Surrogate-model predictions

Crystal & System & Functional & Remark & Result \\
\hline
polar orthorhombic HfO2 & one O atom in an interstitial position in the first coordination shell of the Hf-on-O substitution & ML-estimated HSE06 & - & binding energy evaluated at the host's own trapped hole's level -0.85 eV \\
3C-SiC & indium replacing a silicon atom beside substitutional gold on the silicon sublattice & ML-predicted HSE06 & shallow levels aren't counted & -1/-2 thermodynamic level below the CBM 1.02 eV \\
wurtzite GaN & nearest-neighbor pair of the N vacancy and Si at a N site & ML-predicted HSE06 & - & binding energy when E_F lies at mid-gap 0.98 eV \\